ML estimates for possibly hypothetical materials (not simulated directly)

ML-DD-RSH-CAM run on HgCd2Al3Ge3S6 (P-1, No. 2), sulfur-on-mercury antisite defect (remark: further charges may be stable) finished: E(+1/0) - E_VBM = 0.25 eV
ML-r2SCAN run on amorphous Ge34Sb22Te44 (remark: a learned potential made the glass) finished: static dielectric constant = 37.5